crystal; symmetry; case; functional; remark; result
BaSeTeO5F2; P21/c; F vacancy; ML-r2SCAN with HSE06 band edges; further charges may be stable; charge-state transition level (0/+1) referenced to the VBM 2.98 eV
triclinic MnCo3Ag5F17; P1, #1; -; ML-r2SCAN+U; -; effective mass of electrons 11.7 m_e
amorphous SiO2/HfO2 with a mixed-oxide dipole layer (75% P, 25% Rb); -; -; ML-r²SCAN; "a learned potential made the glass; this method failed a lab check; the HfO2 is largely crystalline"; ΔVth -0.977 V
tetragonal AgCu2SbS4; I-42m, #121; W dopant on a Sb site (W_Sb), Δμ at the growth limit of lowest defect ΔHf; ML-r2SCAN with HSE06 band edges; further charges may be stable; formation energy with the Fermi level at midgap 0.77 eV
orthorhombic Sc4Co8PtAu3; Imm2, #44; -; ML-r²SCAN; -; estimated band gap Eg 0.00 eV
LiCoH3; Pm-3m; -; ML-HSE; -; estimated band gap Eg 0.00 eV
amorphous Hf47Si33Zr20 oxide; -; -; ML-r²SCAN; a learned potential made the glass; DC dielectric constant 13.1
tetragonal Th6Cu3Sb8Au3; P4/mmm, #123; -; ML-r²SCAN; without LO-TO splitting; highest-frequency Γ mode without LO–TO splitting 181 1/cm
hexagonal Pr6FeBi2; P-62m, #189; (30-32) surface plane; ML-r2SCAN+rVV10; -; vacuum work function 3.00 eV
cubic CaCd3S4; P-43m, #215; Cd-on-Ca antisite defect (Cd_Ca), Δμ at the growth limit of lowest defect ΔHf; ML-r2SCAN+rVV10 with HSE06 band edges; further charges may be stable; formation energy with the Fermi level at midgap -0.16 eV
FrSbF4; Pmmn; -; ML-r²SCAN; without LO-TO splitting; highest-frequency Γ mode without LO–TO splitting 557 1/cm
monoclinic Ba8AlZn4Ag3Au4; P21/m, #11; -; ML-r²SCAN; -; ΔHf -0.45 eV/atom
monoclinic K2Zr10Sc5CuSe4S8; Pm, #6; -; ML-r2SCAN+rVV10; -; ΔHf -1.56 eV/atom
K2Ac2Ce3Ti2O14; P-1; -; ML-r²SCAN; -; hole effective mass 3.8 m_e
trigonal SrBe2Sb2; P-3m1, #164; -; ML-r²SCAN; -; isotopically pure average lattice thermal conductivity at 300 K (r2SCAN, BTE) 17.6 W m-1 K-1
tetragonal Ba4Mn2O; I4mm, #107; (110) surface plane; ML-r2SCAN+rVV10; -; surface energy per unit area 0.46 J m⁻²